Machine-learned estimates follow: all values approximate what the named method would give, and none is a calculation or measurement. Some random noise has been added.

Modelling Ag(001)/Fe2P-type Pd2Si(11-21) with C at 1/3 monolayer coverage between film and substrate (remark: this method has passed no lab check, and failed one on pairs that react) with ML-predicted r2SCAN+rVV10, one finds that the work of adhesion (energy per area to part the interface into relaxed surfaces, leaving the impurity where the energy is lower) is about 2.01 J/m².
Q: What is the ML-predicted HSE06 neutral binding energy (referenced to the two isolated neutral defects, positive if pairing is favoured) for the 1NN complex of a single Ru atom replacing Ge with Pd occupying one Ge site in Ge (Fd-3m)? A: 0.5 eV.
Going by ML-predicted r2SCAN, the segregation energy (negative when the best interface site is more stable than a site inside the semiconductor) for an interface between TaGe2 and Ge(111) containing B at a site normally held by Ge (remark: an idealized interface) should be 0.0 eV.
Here the bulk-to-interface transfer energy (dopant energy at the best interface site minus that in the semiconductor) for the Sc_i defect at the interface between Gd5Si3 and Ge(111) (remark: an idealized interface) is given by ML-predicted r2SCAN as about -3.11 eV.
Within the ML-predicted r2SCAN approximation, the segregation energy (minimum dopant energy over interface sites minus its energy within the semiconductor) for Ge substituting for Si placed at the Pt2Ge-on-Si(001) interface (remark: an idealized interface) takes the value 0.0 eV.
With exchange and correlation described by ML-predicted HSE06, the neutral complex binding energy for Si substituting for O immediately neighbouring substitutional P on the O site in quartz-type GeO2 is 2.07 eV.
The ML-predicted HSE06 pairwise binding energy for θ-Al2O3 containing Mg occupying one Al site and a single Li interstitial as nearest neighbours (remark: all defects neutral) is about 6.1 eV.
For the Ta(110)/corundum-type Al2O3(11-20) boundary decorated with 1.3e15 atoms/cm² of O (remark: not checked against measurements), ML-predicted r2SCAN gives the relaxed film-substrate work of separation as 1.7 J/m2.
According to ML-predicted HSE06, the cluster binding energy (isolated neutral vacancy and dopants minus the neutral cluster) for a vacancy with three Mg on neighbouring lattice sites in Ge (Fd-3m) equals 3.5 eV.
The table lists the ML-predicted r2SCAN work of separation for the Re(0001)/La2SiO5(-101) (X1 oxyorthosilicate structure) stack with 1.2e15 atoms/cm² of B between the layers (remark: not checked against measurements) as 0.8 J/m2.
